Machine-learning estimates for possibly hypothetical materials (not first-principles results):

With ML-r²SCAN, we obtain for tetragonal BaMgRuGa2 (#119) a bulk modulus of 55 GPa.
With ML-r²SCAN+rVV10 with HSE06 band edges, we obtain for the ThS2 (001)/CaIn2P2 (0001) heterointerface a valence offset (film less substrate) of -1.23 eV.